These calculated values have been blurred a little, so none is exact

approximate HSE06 predicts that the carbon-fluorine pair (C_{Si}–F_{i}) in α-quartz silica (remark: C_Si–F_i(+1) can rearrange into a lower defect; C_Si–F_i(0) can rearrange into a lower defect; C_Si–F_i can rearrange into a lower defect) has a (+/0) level's depth below the conduction band minimum of 5.95 eV.